Values estimated by a neural network for known or invented materials (not calculations).

We ran ML-r2SCAN+U on YTi5Ga9O23 in P21 and found that its first-moment Debye temperature is 723 K.